| crystal | symmetry | case | theory | remark | result |
|---|---|---|---|---|---|
| Yb2Ni2As4PdRh2 | P4/nmm | (103) surface | ML-RPBE | - | sulfur adsorption energy calculated with the RPBE functional -1.28 eV |
| AlAsP2 | No. 62 | - | ML-r²SCAN | without LO-TO splitting | maximum zone-center phonon frequency (no LO-TO splitting) 464 cm^-1 |
| Ni15Fe4B | No. 123 | - | ML-r²SCAN | - | predicted bandgap 0.00 eV |
| (11-1) Ti2Ge3 surface | No. 15 | - | ML-r²SCAN | - | surface energy per unit area 1.23 J m⁻² |